Surrogate-model predictions

Formula & Functional & Interfacial work of separation [J m-2] \\
\hline
hexagonal WB$_{2}$(0001)/hexagonal Be(0001) interface & surrogate r²SCAN+rVV10 & 4.89 \\